Task: estimate the ML-r2SCAN+D3 result for amorphous Sb14As7Te67Si12 (remark: a learned potential made the glass).
Answer: formation energy 0.03 eV/atom

Task: estimate the ML-r2SCAN result for CoRhGe2 (cobalt rhodium germanide) (P21/m).
Answer: formation energy -0.29 eV per atom